# Estimates from a network trained on simulations for materials that may not exist (not calculations)

With ML-r2SCAN+rVV10, we obtain for an In(101)/LiAlO2(100) (γ-LiAlO2 structure) stack (remark: this method failed a lab check) an interface separation energy of 0.4 J/m².